Approximate values from a learned model for known or invented materials:

Calculations on a neutral vacancy on the N sublattice (VN) in Na₆CeZr₂N₆ [P-31m] (under nitrogen-rich conditions) with ML-r2SCAN yield a formation energy E_f of 2.43 eV.
With ML-r2SCAN, we obtain for a neutral P vacancy in Zr2SiP [P63/mmc] (P-rich) a formation energy E_f of 3.94 eV.
Calculations on a neutral vacancy on the N sublattice (VN) in Hf₄AlN₂ [I4₁/amd] (under nitrogen-rich conditions) with ML-r2SCAN yield a formation energy E_f of 3.93 eV.
Calculations on a neutral vacancy on the Al sublattice (v_Al) in V₈AlC₄ [C2/m] (under aluminum-rich conditions) with ML-LDA yield a formation energy E_f of 3.50 eV.
With ML-r2SCAN, we obtain for a neutral vacancy on the N sublattice (v_N) in Ca₃Ti₂VN₆ [P-3m1] (under nitrogen-rich conditions) a formation energy E_f of 1.59 eV.
Calculations on a neutral vacancy on the Ir sublattice (VIr) in Cu₇Ir₃ [Amm2] (under iridium-rich conditions) with ML-r2SCAN yield a formation energy E_f of 0.97 eV.
Calculations on a neutral vacancy on the S sublattice (VS) in CaZn₃S₄ [P-43m] (under sulfur-rich conditions) with ML-HSE06 yield a formation energy E_f of 3.79 eV.
With ML-r2SCAN, we obtain for a neutral vacancy on the Rh sublattice (VRh) in SrRhSb [F-43m] (under rhodium-rich conditions) a formation energy E_f of -0.14 eV.
Calculations on a neutral La vacancy in La2CH2 [I4/mmm] (La-rich) with ML-r2SCAN yield a formation energy E_f of 3.85 eV.
With ML-r2SCAN, we obtain for a neutral vacancy on the Ba sublattice (VBa) in BaZrO₃ (BZO) [I4/mcm] (under barium-rich conditions) a formation energy E_f of 9.52 eV.
Calculations on a neutral vacancy on the Te sublattice (VTe) in ScAlTeO₆ [P-31c] (under tellurium-rich conditions) with ML-r2SCAN+U yield a formation energy E_f of 11.32 eV.
Calculations on a neutral vacancy on the Sn sublattice (VSn) in Sc₂SnSe [Cmcm] (under tin-rich conditions) with ML-r2SCAN yield a formation energy E_f of 1.97 eV.
With ML-r2SCAN, we obtain for a neutral vacancy on the Pt sublattice (VPt) in LuPt₅Ir [P4/mmm] (under platinum-rich conditions) a formation energy E_f of 1.10 eV.
Calculations on a neutral vacancy on the Al sublattice (VAl) in LaAlS₃ [Ama2] (under aluminum-rich conditions) with ML-r2SCAN+rVV10 yield a formation energy E_f of 5.56 eV.
Calculations on a neutral vacancy on the Cs sublattice (VCs) in Cs₂RbGaSb₂ [Ibam] (under cesium-rich conditions) with ML-r2SCAN+rVV10 yield a formation energy E_f of 1.78 eV.
Calculations on a neutral vacancy on the Ge sublattice (VGe) in Nb₃Ge (niobium-germanium) [P4₂/n] (under germanium-rich conditions) with ML-r2SCAN yield a formation energy E_f of 3.99 eV.